Learned estimates of DFT results for real and hypothetical materials (not first-principles results).

Ba9Sr6Zn5Sb10O45 in P-3m1, no. 164 by ML-r²SCAN (remark: without LO-TO splitting) => highest Γ-point phonon frequency 768 1/cm
Cs16W7O29 in P1, no. 1 by ML-r²SCAN (remark: without LO-TO splitting) => highest Γ-point phonon frequency 944 1/cm